ML estimates.

Calculations on C2/m TaAs2(20-1) on F-43m InP(110) with ML-r²SCAN+rVV10 (remark: this method failed a lab check) yield a work of separation of 1.06 J/m².
Calculations on ZnSb (001) [Pbca]/BaTiO$_3$ (100) [P4mm] with ML-r²SCAN+rVV10 (remark: this method failed a lab check) yield a work of separation of 0.54 J/m².